ML estimates for materials that may not exist

With ML-r2SCAN+rVV10 with HSE06 band edges, we obtain for tetragonal MoSi2(001) on a cubic InAs(110) substrate (remark: this method failed a lab check) an electron Schottky barrier of -0.40 eV.
With ML-r2SCAN+rVV10 with HSE06 band edges, we obtain for hexagonal CrSb(0001) on a cubic Li2S(111) substrate (remark: this method failed a lab check) an electron Schottky barrier of 1.11 eV.
With ML-r2SCAN+rVV10 with HSE06 band edges, we obtain for hexagonal Hf5Al3N(10-10) on a zinc-blende BeTe(110) substrate (remark: this method failed a lab check) an electron Schottky barrier of 1.13 eV.
Calculations on fcc Ag(111) on a trigonal SnSe2(0001) substrate with ML-r2SCAN+rVV10 with HSE06 band edges (remark: this method failed a lab check) yield an electron Schottky barrier of 0.12 eV.
Calculations on Chevrel-phase Mo3Te4(01-12) on a trigonal CaMg2Bi2(0001) substrate with ML-r2SCAN+rVV10 with HSE06 band edges (remark: this method failed a lab check) yield an electron Schottky barrier of 1.18 eV.
Calculations on orthorhombic Y3Ge4(001) on a chalcopyrite ZnSnSb2(100) substrate with ML-r2SCAN+rVV10 with HSE06 band edges (remark: this method failed a lab check) yield an electron Schottky barrier of 0.31 eV.
With ML-r2SCAN+rVV10 with HSE06 band edges, we obtain for Pm-3m BaMoO3(100) on Fm-3m RbCl(100) (remark: this method failed a lab check) an electron Schottky barrier of 1.75 eV.
With ML-r2SCAN+rVV10 with HSE06 band edges, we obtain for tetragonal Nb5Te4(110) on a rhombohedral Cs2O(0001) substrate (remark: this method failed a lab check) an electron Schottky barrier of 1.71 eV.